Formula	Symmetry	System	Theory	Remark	Result
Pm-3m HfRu(110) on C2/c PrNbO4(010)	-	-	ML-r2SCAN+rVV10 with HSE06 band edges	this method failed a lab check; 4f levels left out	electron barrier 0.7 eV
amorphous silicon lanthanum oxide (Si0.69La0.31O1.845)	-	-	ML-r2SCAN with HSE06's shift	a learned potential made the glass; this method failed a lab check	estimated Tauc gap 6.5 eV
Ag4Cd4La3AcP8	No. 156	(11-20)-oriented surface	ML-r2SCAN meta-GGA	-	surface energy 0.8 J/m²
HfSiS–monolayer ZrNCl interface	-	-	ML-r2SCAN+rVV10	-	unrelaxed work of separation 0.2 J/m²
TaIn	No. 160	-	ML-DFT-LDA	-	bulk modulus 132 GPa
Ga8V4ScSi2	No. 4	-	ML-HSE06 hybrid DFT	-	estimated band gap 0.0 eV
Al4Fe5Zr	No. 1	-	ML-r2SCAN meta-GGA	-	estimated band gap 0.0 eV
Cu2CaF6	No. 139	-	ML-HSE06 hybrid DFT	-	estimated band gap 4.3 eV
CuMg3Ca2N4	No. 34	(010)-oriented surface	an ML model of the study of adsorption in HSE06+D4 (starting from r2SCAN+rVV10's structures)	-	adsorption energy of O by HSE06+D4 0.4 eV
BaTe2PbS6	No. 4	-	ML-r2SCAN meta-GGA	-	formation energy -0.6 eV per atom
a-Zr0.9Tm0.1O1.95 on a SiGe substrate	-	-	ML-r2SCAN with hybrid band edges	a learned potential made the glass; this method failed a lab check; 4f levels left out	electron barrier 1.6 eV
TaPd3 on CdTe(110)	-	-	ML-r2SCAN meta-GGA	-	interface energy 0.7 J/m²
BiSr2O3Br	No. 115	-	ML-r2SCAN+U+rVV10	-	mean electron effective mass 0.6 electron masses
Zn4CGe2SiN8	No. 1	-	ML-HSE06 hybrid DFT	-	estimated band gap 3.6 eV
Ba2YSbO6	Fm-3m	interstitial S, in the growth that favours it most	ML-r2SCAN with HSE06 band edges	further charges may be stable	formation energy with Fermi level in mid gap 5.3 eV
LaY2GaO6	Ibca	-	ML-r2SCAN meta-GGA	-	static dielectric constant 15
NiCl2·4H2O	P21/c	-	ML-HSE06 hybrid DFT	-	estimated band gap 5.5 eV
NiMn3	No. 225	-	ML-DFT (PBEsol)	-	resistivity at 300 K 27 μΩ cm
In3Sn/a-HfO2 stack, interfacial oxygen 2 nm⁻²	-	-	ML-r2SCAN meta-GGA	a learned potential made the glass; this method failed a lab check	effective work function 4.5 eV
a-In0.8Ca0.2O1.4 on a monolayer WSe2 substrate	-	-	ML-r2SCAN with hybrid band edges	a learned potential made the glass; this method failed a lab check	electron barrier -0.8 eV
AlFe2VB4	No. 47	-	ML-r2SCAN meta-GGA	-	resistivity at 300 K 30 μΩ cm
Pd4Fe12N3	No. 229	neutral N-site vacancy (V(N)), at the N-rich extreme	ML-r2SCAN meta-GGA	-	formation energy 1.0 eV
Pd(001)/matlockite-structured BiOCl(001) interface	-	-	ML-r2SCAN+rVV10 with HSE06 band edges	-	electron barrier 0.1 eV
Rh6Se5	No. 71	-	ML-r2SCAN meta-GGA	-	bulk modulus 140 GPa